{"compound": "Mg18Zn6PoMo7O48", "space_group": "P-1", "method": "ML-r²SCANh", "predicted bandgap energy [eV]": 3.01}